Machine-learning estimates, not calculations

1. ZrH2 (101) on Pd4S (100): surrogate r2SCAN+rVV10 separation work 3.1 J/m^2
2. Ir (111) on Pt2Si3 (10-10): surrogate r2SCAN+rVV10 separation work 3.57 J/m^2
3. P6/mmm ScB2(10-11) on P4/nmm TaMoN(001): surrogate r2SCAN+rVV10 separation work 2.19 J/m^2
4. CuGaSe2 (110) on ZnAs (010): surrogate r2SCAN+rVV10 separation work 0.68 J/m^2
5. Nd2S3 (101) on Sm2O2Te (103): surrogate r2SCAN+rVV10 separation work 0.84 J/m^2
6. LaZn5 (10-10) on GdSb (100): surrogate r2SCAN+rVV10 separation work 1.63 J/m^2
7. CoSi2 (111) on cubic ZnS (110): surrogate r2SCAN+rVV10 (remark: this method failed a lab check: work of separation) separation work 0.82 J/m^2
8. IrSi (011) (MnP type)/Y (0001) interface: surrogate r2SCAN+rVV10 (remark: this method has passed no lab check, and failed one on pairs that react) ideal work of separation (W_sep) 3.89 J/m^2
9. triclinic HfZrO4 (001) [baddeleyite (001)] on CsCuO (100): surrogate r2SCAN+rVV10 separation work 1.15 J/m^2
10. Ag2O (110) on CoAl2O4 (110): surrogate r2SCAN+rVV10 separation work 1.71 J/m^2
11. YIr2 (111) on HfTe2 (0001): surrogate r2SCAN+rVV10 separation work 1.72 J/m^2
12. I4/mcm Ta5Si3(101) on Imm2 Cu2SnTe3(121): surrogate r2SCAN+rVV10 separation work 2.61 J/m^2
13. NaTaO3 (001) (orthorhombic perovskite type)/Sr (001) interface: surrogate r2SCAN+rVV10 (remark: this method failed a lab check: a work of adhesion's change between two substrates) ideal work of separation (W_sep) 1.12 J/m^2
14. Ti-terminated Ti2AlC (0001) (211 MAX type)/La (001) interface: surrogate r2SCAN+rVV10 (remark: this method has passed no lab check, and failed one on pairs that react) ideal work of separation (W_sep) 2.52 J/m^2
15. Zr5Te6 (11-20) on Nb4N5 (001): surrogate r2SCAN+rVV10 separation work 1.85 J/m^2
16. BaO-terminated BaZrO3 (001) (cubic perovskite type)/Ir (111) interface: surrogate r2SCAN+rVV10 (remark: this method failed a lab check: a work of adhesion's change between two substrates) ideal work of separation (W_sep) 0.94 J/m^2